Surrogate-model predictions

Within ML-predicted r2SCAN+rVV10, P63/mmc Mo2GaC(0001) on Pmmn Cu3Al(001) is found to have a work of separation of 4.36 J/m².
a Pt2Ge3(100) (Pnma)/MgB2(0001) (P6/mmm) junction was studied in ML-predicted r2SCAN+rVV10, where its work of separation equals 2.94 J/m².
Within ML-predicted r2SCAN+rVV10, a RbAlF4(100) (P4/mbm)/BaMg2Bi2(10-11) (P-3m1) junction is found to have a work of separation of 0.5 J/m².
Within ML-predicted r2SCAN+rVV10, Cmcm NbB(001) on Pm-3m Ni3Si(111) is found to have a work of separation of 4.39 J/m².
P63/mmc Mg(10-11) on P63/mmc Zr2N2S(0001) was studied in ML-predicted r2SCAN+rVV10 (remark: this method failed a lab check: work of separation), where its work of separation equals 1.34 J/m².
Within ML-predicted r2SCAN+rVV10, a Pd(110) (Fm-3m)/SrNb2O6(010) (P21/c) junction (remark: this method failed a lab check: work of separation) is found to have a work of separation of 1.25 J/m².
Im-3m Na(110) on Pm-3m LuMg(110) was studied in ML-predicted r2SCAN+rVV10, where its work of separation equals 0.95 J/m².
Pnma Ba3GeO(010) on I222 Ag2BaSnSe4(001) was studied in ML-predicted r2SCAN+rVV10, where its work of separation equals 1.29 J/m².
Pm-3m LaCd(100) on Pnma SrSnO3(010) was studied in ML-predicted r2SCAN+rVV10 (remark: this method failed a lab check: work of separation), where its work of separation equals 3.88 J/m².
Within ML-predicted r2SCAN+rVV10, a MgCu2(110) (Fd-3m)/Cr2AlC(10-10) (P63/mmc) junction is found to have a work of separation of 2.49 J/m².
Within ML-predicted r2SCAN+rVV10, a Tc(10-10) (P63/mmc)/RbNdSe2(0001) (R-3m) junction (remark: this method failed a lab check: work of separation) is found to have a work of separation of 0.5 J/m².
a Ba2OTe(001) (P4/nmm)/RbGeI3(100) (Pm-3m) junction was studied in ML-predicted r2SCAN+rVV10, where its work of separation equals 0.3 J/m².
Within ML-predicted r2SCAN+rVV10, a Hf2S(0001) (P63/mmc)/ScAl3(111) (Pm-3m) junction is found to have a work of separation of 3.2 J/m².
Within ML-predicted r2SCAN+rVV10, an YbPd(110) (Pm-3m)/HgCdTe2(112) (P-4m2) [zincblende (110)] junction (remark: this method failed a lab check: work of separation) is found to have a work of separation of 1.74 J/m².
Within ML-predicted r2SCAN+rVV10, Ta(110) in contact with rock salt-structured TaN(110) (remark: this method has passed no lab check, and failed one on pairs that react) is found to have a work of separation of 4.33 J/m².
Within ML-predicted r2SCAN+rVV10, a TaN(11-20) (P-6m2)/Cr3C(010) (Pnma) junction is found to have a work of separation of 4.63 J/m².
a MgB2(0001) (P6/mmm)/6H SiC(0001)B junction was studied in ML-predicted r2SCAN+rVV10 (remark: this method failed a lab check: work of separation), where its work of separation equals 4.19 J/m².
Within ML-predicted r2SCAN+rVV10, CuAu(101) in contact with NiSi(210) (remark: this method has passed no lab check, and failed one on pairs that react) is found to have a work of separation of 2.61 J/m².
an As2Te3(100) (C2/m)/OsAl2(001) (I4/mmm) junction was studied in ML-predicted r2SCAN+rVV10, where its work of separation equals 0.81 J/m².
Within ML-predicted r2SCAN+rVV10, TiN(001) on NbC(110) (rock salt structure) (remark: this method has passed no lab check, and failed one on pairs that react) is found to have a work of separation of 2.77 J/m².
K(110) in contact with SrMoO3(110) was studied in ML-predicted r2SCAN+rVV10 (remark: this method has passed no lab check, and failed one on pairs that react), where its work of separation equals 0.64 J/m².
Within ML-predicted r2SCAN+rVV10, a Ni2Ge(101) (Pnma)/TiSb2(110) (I4/mcm) junction is found to have a work of separation of 2.48 J/m².
a Pt2Ge(10-10) (P-62m)/Li2Se(110) (Fm-3m) junction was studied in ML-predicted r2SCAN+rVV10 (remark: this method failed a lab check: work of separation), where its work of separation equals 1.09 J/m².
In(101) in contact with KCl(001) was studied in ML-predicted r2SCAN+rVV10 (remark: this method failed a lab check: a work of adhesion's change between two substrates), where its work of separation equals 0.24 J/m².
Within ML-predicted r2SCAN+rVV10, a SmRh(110) (Pm-3m)/Mo3Al2C(110) (P4132) junction is found to have a work of separation of 3.34 J/m².
Within ML-predicted r2SCAN+rVV10, Fm-3m LaP(100) on I-42m Cu2CdSnTe4(101) is found to have a work of separation of 0.82 J/m².
a MoC(11-20) (P-6m2)/Cr(110) (Im-3m) junction was studied in ML-predicted r2SCAN+rVV10, where its work of separation equals 4.34 J/m².
Within ML-predicted r2SCAN+rVV10, a Zr(10-11) (P63/mmc)/CuAl2(211) (I4/mcm) junction is found to have a work of separation of 3.43 J/m².
Within ML-predicted r2SCAN+rVV10, a TiAl3(001) (I4/mmm)/VIr3(100) (Pm-3m) junction is found to have a work of separation of 6.49 J/m².
Within ML-predicted r2SCAN+rVV10, Im-3m Na(110) on R-3m B6P(10-11) (remark: this method failed a lab check: work of separation) is found to have a work of separation of 1.76 J/m².
Within ML-predicted r2SCAN+rVV10, a Ru(0001) (P63/mmc)/FeSe2(010) (Pnnm) junction (remark: this method failed a lab check: work of separation) is found to have a work of separation of 2.49 J/m².
a NiSb2(010) (Pnnm)/SiO2(001) (P43212) junction was studied in ML-predicted r2SCAN+rVV10 (remark: this method failed a lab check: work of separation), where its work of separation equals 1.21 J/m².